Estimated by a model fitted to DFT

| formula | method | remark | ideal work of separation [J/m²] |
|---|---|---|---|
| film of B2 NdZn(100) on body-centered cubic sodium(111) | ML-r2SCAN+rVV10 | - | 0.99 |
| Al<sub>3</sub>Sc(111) deposited on La-terminated lanthanum oxyorthosilicate (010) (X1 oxyorthosilicate type) | ML-r2SCAN+rVV10 | this method failed a lab check: a work of adhesion's change between two substrates | 1.36 |
| film of rhombohedral RbLuO<sub>2</sub>(10-14) on hexagonal tungsten diselenide (0001) | ML-r2SCAN+rVV10 | - | 0.44 |
| Fm-3m Rb2O(111) on P21/c As2Se3(010) | ML-r2SCAN+rVV10 | - | 0.43 |
| P4mm BaTiO3(100) on Pm-3m KMgH3(100) | ML-r2SCAN+rVV10 | - | 0.96 |
| film of cubic germanium(100) on trigonal CaZn<sub>2</sub>As<sub>2</sub>(10-11) | ML-r2SCAN+rVV10 | - | 0.89 |
| film of monoclinic tantalum diarsenide (20-1) on rhombohedral NaInSe<sub>2</sub>(11-20) | ML-r2SCAN+rVV10 | this method failed a lab check: work of separation | 0.8 |
| film of hexagonal SrAg<sub>5</sub>(11-21) on monoclinic Nb<sub>2</sub>Se<sub>3</sub>(10-1) | ML-r2SCAN+rVV10 | - | 1.08 |
| silver(111) deposited on Ti-terminated titanium aluminum carbide 312 (0001) (312 MAX type) | ML-r2SCAN+rVV10 | this method has passed no lab check, and failed one on pairs that react | 3.29 |
| I4/mcm Nb5Si3(100) on R-3 NiTiO3(10-11) | ML-r2SCAN+rVV10 | this method failed a lab check: work of separation | 2.73 |
| P63/mmc Nd(0001) on Pm-3n W(111) | ML-r2SCAN+rVV10 | - | 3.69 |
| film of cubic tantalum carbide (100) on cubic carbon(111) | ML-r2SCAN+rVV10 | this method failed a lab check: work of separation | 3.95 |
| film of hexagonal Nb<sub>2</sub>AlC(0001) on hexagonal beryllium(10-11) | ML-r2SCAN+rVV10 | - | 4.57 |
| Pt3Sn(111) on IrSi(011) (MnP structure) | ML-r2SCAN+rVV10 | this method has passed no lab check, and failed one on pairs that react | 3.01 |
| Pm-3m NbIr3(111) on P4/mmm MnPt(101) | ML-r2SCAN+rVV10 | - | 4.83 |
| V(110) on TiAl-ended Ti3AlN(111) (antiperovskite structure) | ML-r2SCAN+rVV10 | this method has passed no lab check, and failed one on pairs that react | 4.95 |
| Pbam Bi2Al4O9(100) on R-3m SrCN2(01-12) | ML-r2SCAN+rVV10 | - | 0.48 |
| Pm-3m ScPt(110) on Pm-3n Nb3Au(110) | ML-r2SCAN+rVV10 | - | 3.39 |
| film of hexagonal BaAg<sub>5</sub>(11-21) on cubic dititanium carbide (111) | ML-r2SCAN+rVV10 | - | 2.69 |
| copper(111) deposited on Si-terminated trimolybdenum silicide (110) (A15 type) | ML-r2SCAN+rVV10 | this method has passed no lab check, and failed one on pairs that react | 3.13 |
| film of tetragonal niobium phosphide (001) on α-NaFeO2-type potassium bismuth sulfide (11-20) | ML-r2SCAN+rVV10 | this method failed a lab check: work of separation | 1.85 |
| film of CsCl-type TbMg(100) on tetragonal ditantalum boride (211) | ML-r2SCAN+rVV10 | - | 3.21 |
| film of orthorhombic V<sub>3</sub>B<sub>4</sub>(001) on orthorhombic BaAg<sub>2</sub>(112) | ML-r2SCAN+rVV10 | - | 2.11 |
| film of cubic lanthanum(111) on cubic ZrIr<sub>3</sub>(111) | ML-r2SCAN+rVV10 | - | 3.67 |